formula	symmetry	functional	result
ZnGa11Cu3P6Se6S4	P1	ML-DFT-r2SCAN	hole mass 0.96 mₑ
C14H10Cl2As2	#14	ML-r²SCAN+rVV10	hole mass 5.2 mₑ
NaGd(CrO4)2·H2O	#154	ML-DFT-r2SCAN	hole mass 9.9 mₑ
pyrochlore Hg2Ni2SF6	-	ML-r²SCAN+U	hole mass 3.6 mₑ
Cs2Cu2ZrTe4	#21	ML-r²SCAN+rVV10	hole mass 0.88 mₑ
C26H38N4O8P2	#2	ML-r²SCAN+rVV10	hole mass 12.2 mₑ
IrTe2Cl	#156	ML-r²SCAN+rVV10	hole mass 1.09 mₑ
ordered InSnI1.8Br1.2	#2	ML-r²SCAN+rVV10	hole mass 0.78 mₑ
Ca11HfC24	#12	ML-DFT-r2SCAN	hole mass 1.61 mₑ
Ni6OF11	#5	ML-r²SCAN+U	hole mass 8.7 mₑ
RbKMoSe4	P21/m	ML-r²SCAN+rVV10	hole mass 1.08 mₑ
Ca6Mn6FeRhO18	#167	ML-DFT-r2SCAN	hole mass 3.7 mₑ
Ba3Ca3MgZn2Sb6	#36	ML-DFT-r2SCAN	hole mass 0.39 mₑ
KBaLuAs2O8	Cc	ML-DFT-r2SCAN	hole mass 12.0 mₑ
Li4MoO5	#79	ML-r²SCAN+U	hole mass 3.8 mₑ
Ba(IO3)2	Fdd2	ML-r²SCAN+rVV10	hole mass 5.9 mₑ
KRbTaF7	P21/c	ML-DFT-r2SCAN	hole mass 44 mₑ
Li8WO6	#2	ML-DFT-r2SCAN	hole mass 11.2 mₑ
C16H12F3NO3	#2	ML-r²SCAN+rVV10	hole mass 11.9 mₑ
RbSb4F13	#87	ML-r²SCAN+rVV10	hole mass 6.3 mₑ
SrYCuSe3	#62	ML-r²SCAN+rVV10	hole mass 0.95 mₑ
Ca3Sc4O9	Cmm2	an ML model of a calculation of effective masses (r²SCAN on HSE06's structure, without spin-orbit coupling)	average hole effective mass 2.61 mₑ
C12H17ClO3	P-1	ML-r²SCAN+rVV10	hole mass 12.0 mₑ
ordered K0.5Rb0.5MnIBr2	#11	ML-r²SCAN+U	hole mass 3.18 mₑ
ZnTlGaTe3S	#1	ML-r²SCAN+rVV10	hole mass 0.48 mₑ
K6CaCl6F2	#166	ML-r²SCAN+rVV10	hole mass 7.4 mₑ
Ag7V18O48	#1	ML-r²SCAN+U	hole mass 12.2 mₑ
Sr5GeFe4O10	#69	ML-r²SCAN+U	hole mass 1.35 mₑ
C36H34O4	#6	ML-r²SCAN+rVV10	hole mass 7.4 mₑ
C18H8BrClF2O3	P-1	ML-DFT-r2SCAN	hole mass 8.5 mₑ
Cs2Sc4Mn2O15	#2	ML-r²SCAN+U	hole mass 9.4 mₑ
Mn4H20N4O6P2Zn	P21/c	ML-r²SCAN+rVV10	hole mass 16.8 mₑ